Rough figures, taken from calculations and perturbed at random.

We consider a Σ = 13 (510) CSL boundary in iridium (second configuration) containing chlorine impurities in interstice 1 and on the large-volume substitutional site, for which the approximate DFT-r2SCAN segregation energy per defect is about -3.78 eV.
Applied to magnesium occupying Ge or Si lattice sites at the interface of germanium on (001)-oriented silicon (1.69 × 10¹⁴ atoms per square centimeter), approximate DFT-r2SCAN gives the impurity energy at the interface relative to the Ge interior as about 0.14 eV.
The pairing energy (neutral pair from neutral constituents, positive if bound) that approximate DFT-HSE06 assigns to La substituting for Hf adjacent to N substituting for O in ferroelectric orthorhombic HfO$_{2}$ is 1.96 eV.
Within approximate DFT-HSE06, the pairing energy (neutral pair from neutral constituents, positive if bound) for Cl substituting for O adjacent to interstitial H in monoclinic ZrO$_{2}$ (P2$_{1}$/c) comes to about 2.46 eV.
Method: approximate DFT-HSE06; property: metastable (-/2-) charge transition level below the CBM; structure: Mg substituting for Zr adjacent to Sc substituting for Zr in monoclinic ZrO$_{2}$ (P2$_{1}$/c); value: about 3.6 eV.
When Sb_Ge at the GaAs/Ge(001) heterointerface (1.55 × 10¹⁴ atoms per square centimeter) is treated with approximate DFT-HSE06, the impurity energy at the interface relative to the Ge interior is about -0.1 eV.
Based on approximate DFT-r2SCAN, the energy at the top of the highest solute-atom jump for F migration by the vacancy mechanism in BeO (P63mc, wurtzite, on O's site, paired with a vacancy of O, charge +1) (remark: At the highest saddle the closed shell isn't the lowest electronic state) is estimated at 4.90 eV.
Entry for antisite Si on the Hf sublattice in zircon-type HfSiO$_{4}$: approximate PBE0 (0/-) charge transition level above the VBM = about 6.24 eV.
With the approximate r2SCAN+rVV10 with HSE06 band edges functional, the Φ$_{Bp}$ for the Nb(110)/monolayer GaS junction (remark: the sheet didn't stay whole; this method failed a lab check: a barrier's change between two contacts, against spectra) works out to 1.74 eV.
Estimated ΔE$_{v}$ (WS$_{2}$ relative to phosphorene) for a phosphorene/WS$_{2}$ van der Waals heterostructure (remark: this method failed a lab check: barrier for holes) (approximate r2SCAN+rVV10 with HSE06 band edges): about -0.4 eV.
For F substituting for O adjacent to P substituting for Si in zircon (ZrSiO$_{4}$) (remark: some electrons of F_O–P_Si(-4) may be the host's own), the metastable (3-/4-) charge transition level above the VBM expected from approximate DFT-r2SCAN is about 5.0 eV.
Approximate DFT-r2SCAN | Bi-doped Pd at 700 K | ΔE$_{seg}$ (deepest site) | about -0.29 eV
At the approximate DFT-r2SCAN level, the impurity energy at the interface relative to the Si interior for O_i at the Si$_{0.75}$Ge$_{0.25}$/Si(001) heterointerface (1.69 × 10¹⁴ atoms per square centimeter) (remark: the alloy is an ordered stand-in; a nearly equal site gives another shift) is -0.03 eV.
The approximate DFT-HSE06 result for the barrier to long-range migration in three dimensions of C migration by the interstitial mechanism in SrTiO3 (I4/mcm, tetragonal, charge +4) is about 2.16 eV.
